Values estimated by a neural network for known or invented materials.

According to ML-r²SCAN+rVV10 with HSE06 band edges, the $\mathrm{La_{Ba}}$ defect in BaMg$_2$Sb$_2$ (P$\bar{3}$m1) (remark: further charges may be stable) has a (1+/0) charge transition level above the VBM of 1.35 eV.